Machine-learning estimates, not calculations

Calculations on a complex of arsenic at an indium site and an As_In substitution in zinc-blende InP (space group F-43m) with ML-predicted HSE06 yield a binding energy (attraction positive) for As_In(0) + As_In(+1) → As_In–As_In(+1) of 0.36 eV.
With surrogate HSE06, we obtain for Al on the Ga site next to interstitial Cr in wurtzite GaN a binding energy in the neutral charge state of 0.07 eV.
Calculations on Ta on Ga's site next to interstitial C in monoclinic Ga2O3 with ML-predicted HSE06 yield an association energy for Ta_Ga(+1) + C_i(+1) → Ta_Ga–C_i(+2) of 0.21 eV.
With surrogate HSE06, we obtain for a nearest-neighbor pair of substitutional Sc on the Hf sublattice and Cd substituting for Hf in monoclinic HfO2 (remark: shallow levels aren't counted) a ε(-1/-3) referenced to the valence band edge of 1.5 eV.
Calculations on Bi on Si's site next to a vacancy of C in 3C-SiC (space group F-43m) with surrogate HSE06 yield a binding energy (positive if they attract) (Bi_Si(+1) + v_C(0) → Bi_Si–v_C(+1)) of 2.09 eV.
Calculations on a complex of substitutional Bi and substitutional vanadium in diamond cubic elemental silicon with ML-estimated hybrid DFT (HSE06) yield an E_b (neutral defects, isolated defects minus complex) of 1.05 eV.
With ML-predicted HSE06, we obtain for a nearest-neighbor pair of interstitial Al and As replacing a N atom in wurtzite AlN (space group P63mc) (remark: shallow levels aren't counted) a transition level for +3/+1 relative to the VBM of 3.49 eV.
Calculations on a nearest-neighbor pair of interstitial Li and a Ni atom occupying a B site in bulk hexagonal BN with ML-HSE06 (remark: shallow levels aren't counted) yield a 0/-1 charge-state transition energy above the VBM of 3.26 eV.
With estimated HSE06, we obtain for the Li_Ge substitutional defect with Ti occupying one Ge site as its nearest neighbour in argutite (GeO2) a binding energy (positive if they attract) (between neutral defects) of 0.34 eV.
With ML-predicted HSE06, we obtain for a complex of germanium substituting for zirconium and tungsten replacing a zirconium atom in monoclinic ZrO2 a E_B (neutral) of 0.2 eV.
Calculations on Au(Nb) diffusing via V(Nb) in Nb (space group Im-3m) (bcc) with surrogate r2SCAN yield a diffusion barrier of 1.25 eV.
Calculations on interstitial Pd with charge +2 in ZnO (space group P63mc) (wurtzite) with ML-estimated HSE06 yield a migration barrier of 0.99 eV.
With surrogate r2SCAN, we obtain for C interstitial in charge state +4 in Al2O3 (θ-phase) a migration barrier of 1.72 eV.
Calculations on B(i) in charge state 0 in Si2N2O (orthorhombic) with surrogate HSE06 yield a kinetic barrier to long-range diffusion of 1.84 eV.
Calculations on Be on Ge's site next to Be on Ge's site in Ge-I with ML-predicted HSE06 (remark: shallow levels aren't counted) yield a -2/-3 thermodynamic level (from VBM) of 0.37 eV.
Calculations on the P-on-Al substitution adjacent to a single Li interstitial in rhombohedral perovskite LaAlO3 with ML-predicted HSE06 yield a binding energy of the complex formed via P_Al(0) + Li_i(+1) → P_Al–Li_i(+1) of 0.35 eV.
Calculations on a single Na atom replacing Zn as a nearest neighbour of the Al-on-Zn substitution in InGaZnO4 (space group P2/m) (an ordered alloy) with ML-estimated HSE06 yield a binding energy with the Fermi level at the conduction band's bottom of 0.46 eV.